At the ML-r2SCAN+U level, the hafnium nickel tungsten oxide Hf₂Ni₄WO₁₀ (space group Pnma) shows a shear modulus of 78 GPa. According to ML-DFT-r2SCAN, BaLi₂Sn₂GePt₂O₁₂ (space group P6₃cm) has a static dielectric constant of 10. According to ML-DFT-HSE06, Sb substituting for Ge in calcium metagermanate (space group P1̄) (remark: further charges may be stable) has a transition level above valence band (+1/0) of 3.5 eV. According to ML-DFT-r2SCAN, the (100) surface of SnTe (space group Fm-3m) has an ionization energy of 4.2 eV. At the ML-DFT-r2SCAN level, a dilute Mg impurity in bcc metallic rhodium shows a heat of solution from its element of -0.9 eV. At the ML-DFT-HSE06 level, the gold chromium oxide AuCr₃O₈ (space group Pnna) shows an estimated band gap of 2.1 eV. According to ML-r2SCAN+rVV10, amorphous tantalum-antimony-selenium (11 at.% Ta, 44 at.% Sb and 45 at.% Se) (remark: a learned potential made the glass) has a Young's modulus of 26 GPa. At the ML-DFT-r2SCAN level, RbSc2La3Rh6 (space group Im-3m) shows a bulk modulus of 84 GPa. At the ML-r2SCAN+rVV10 level, the WSi₂(110)–ML Sb₂Te₃ interface shows a unrelaxed work of separation of 1.4 J/m². At the ML-DFT-HSE06 level, the (100) Na₉InB₂As₆ surface (space group P2₁/c) (from the bulk band edges) shows an ionization energy of 3.5 eV. According to ML-r2SCAN+rVV10 with HSE06 band edges, N substituting for Se in Ba₂SeS (space group R3̄m) (remark: further charges may be stable) has a transition level above valence band (+1/0) of 0.9 eV. According to ML-r2SCAN with HSE06's shift, amorphous Ta59S41 oxide (remark: a learned potential made the glass; this method failed a lab check) has an estimated Tauc gap of 4.6 eV.